Provenance: each value below was estimated by a machine-learned model emulating the named method, and none was calculated or measured. Some random noise has been added.

The value we adopt for the ML-HSE interstitial trapping energy (energy before capture minus energy after, neutral charge states throughout) of one molybdenum atom in an interstitial position bound to a vacancy decorated with two Zn on adjacent substitutional sites in diamond-cubic Ge (Fd-3m) is about 2.40 eV.
In ML-r²SCAN, the segregation energy (negative when the best interface site is more stable than a site inside the semiconductor) associated with ruthenium at an interstitial site at the interface between Co and Ge(110) (remark: an idealized interface) is -3.16 eV.
In the ML-r²SCAN description of an extra palladium atom between lattice sites located at the Si(110)/Nb3Pt boundary (remark: an idealized interface), the best-site segregation energy is -2.0 eV.
Next is CuPd(110)/In2O3(110) (bixbyite structure) with carbon at an areal density of 2.8 nm^-2 between film and substrate (remark: this method failed a lab check: a work of adhesion's change between two substrates), where ML-r2SCAN+rVV10 puts the work of separation after relaxation at 1.89 J m-2.
Next is interstitial aluminum at the buried interface of a-Ba0.8La0.2O1.1-covered Si(100) (remark: an idealized interface; a learned potential made the glass), where ML-r²SCAN puts the interface segregation energy (lowest-energy interface site minus semiconductor bulk site) at about -3.7 eV.
Result for a vacancy of O next to Te on O's site in monoclinic ZrO2 (P21/c), ML-HSE level, E_bind (neutral pair from neutral constituents, energy released on pairing): 0.9 eV.
The short answer is that the ML-HSE incremental interstitial binding energy for an interstitial tungsten atom attached to a single S2V defect in diamond cubic Si (Fd-3m) (remark: all defects neutral) is about 2.29 eV.
Method: ML-r²SCAN; property: interfacial segregation energy (energy at the preferred interface site, taking the semiconductor interior as zero); structure: a single hafnium interstitial at an interface site in the Ca5Si3/Ge(100) stack (remark: an idealized interface); value: -2.81 eV.
